Surrogate-model predictions

According to estimated r2SCAN+rVV10, cubic Po(100) on cubic YPt3(100) has a separation work of 2.3 J/m^2.